## Th3SbAs3 (space group P4/nmm)
ML-hybrid DFT (HSE06) results
estimated bandgap energy: 0.0 eV

## cadmium metatitanate (CdTiO₃) (space group Pna2₁), (001) facet
ML-r2SCAN+rVV10 results
surface energy γ: 1.4 J m-2

## KNbₓSb₁₋ₓO₃ (x = 0.75)–strontium stannate heterointerface, (001) orientation, at the in-plane lattice constant of LaGa₀.₇₅Sc₀.₂₅O₃
an ML model of a dielectric-dependent hybrid + SOC results
remark: this method failed a lab check
conduction band step from KNb₀.₇₅Sb₀.₂₅O₃ to SrSnO₃: 1.0 eV

## Sr₂Ca(AsO₄)₂ (space group R3̄m), (112̄0) facet
ML-DFT (r2SCAN) results
surface energy γ: 0.7 J m-2

## Y4ZnAl3 (space group Pmm2)
ML-DFT (r2SCAN) results
Drude plasma frequency: 2.9 eV

## a-P₀.₆Ce₀.₄O₂.₃/tungsten disulfide monolayer gate stack
ML-r2SCAN with hybrid band edges results
remark: a learned potential made the glass; this method failed a lab check
ΔEc (barrier for electrons): 0.9 eV

## Ba0.5Sr0.5ZrO3/BaTiO3 on SrZr0.5Hf0.5O3(001)
an ML model of a dielectric-dependent hybrid + SOC results
remark: this method failed a lab check
valence band step from BaTiO₃ to Ba₀.₅Sr₀.₅ZrO₃: -0.9 eV

## P4̄m2 InGaP₂(001) [zincblende (100)] grown on R3̄m KNdTe₂(101̄4)
ML-r2SCAN+rVV10 with HSE06 band edges results
remark: 4f levels left out
valence band step from KNdTe₂ to InGaP₂: 0.2 eV

## cobalt aluminide/O-terminated diamond(100)
ML-r2SCAN with HSE06 band edges results
remark: this method failed a lab check
Schottky barrier to the conduction band: 3.4 eV

## BiAlSe₂ (space group R3̄m)
ML-DFT (r2SCAN) results
Drude plasma frequency: 4.7 eV

## amorphous Al83Hf17 oxide
ML-r2SCAN+rVV10 results
remark: a learned potential made the glass
elastic modulus (E): 160 GPa

## NaCu₃NiPb₄Se₉ (space group P4̄m2), (110) facet
ML-r2SCAN+rVV10 results
surface energy γ: 0.4 J m-2

## Ni₇Tl₄ (space group P3₁21)
ML-DFT (r2SCAN) results
shear modulus: 31 GPa

## LaOs₂Si₂ (space group Fddd)
ML-DFT (r2SCAN) results
Drude plasma frequency: 3.0 eV

## Pa3̄ palladium diarsenide (110)/P6₃/mmc BaAgP(101̄0) junction
ML-r2SCAN+rVV10 results
remark: this method failed a lab check
ideal work of separation (W_sep): 1.1 J m-2

## a-Al₀.₅₂La₀.₃₈Si₀.₁O₁.₅₅
an ML model of a learned potential results
density (d): 4.4 g/cm³

## β-Al₀.₅In₀.₂₅Ga₁.₂₅O₃–β-(AlₓGa₁₋ₓ)₂O₃ (x = 0.75) heterointerface, (001) orientation, at the in-plane lattice constant of β-Al₀.₅Sc₁.₅O₃
an ML model of a dielectric-dependent hybrid + SOC results
remark: this method failed a lab check
valence band step from β-Al₁.₅Ga₀.₅O₃ to β-Al₀.₅In₀.₂₅Ga₁.₂₅O₃: 0.4 eV

## Fe₂IrBe (space group P4/nmm)
ML-DFT (r2SCAN) results
shear modulus: 101 GPa

## Ir3B (space group Pnma), (001) surface
ML-DFT (r2SCAN) results
electron work function: 5.4 eV

## nickel monophosphide/indium arsenide (100)
ML-r2SCAN with HSE06 band edges results
remark: this method failed a lab check
Schottky barrier to the conduction band: -0.3 eV

## body-centered cubic elemental tantalum, dilute solid solution of strontium
ML-DFT (r2SCAN) results
heat of solution ΔH_sol from the pure element: 4.2 eV

## Fm-3m GdSb(100) on R-3m PdCoO2(01-15)
ML-r2SCAN+rVV10 results
remark: this method failed a lab check
ideal work of separation (W_sep): 2.2 J m-2

## a-Al₂O₃ with a largely disordered nickel beryllide overlayer
ML-DFT (r2SCAN) results
remark: a learned potential made the glass; this method failed a lab check
WF_eff: 4.2 eV

## Hf₃Br₂N₄O₂₁ (space group P1), (010) facet, from the bulk band edges
ML-r2SCAN+rVV10 results
ionization potential: 8.6 eV